Machine-learning estimates, not calculations

Calculations on Mg_int carrying total charge +2 in SiC (3C) with ML-predicted r2SCAN yield a migration enthalpy of 2.37 eV.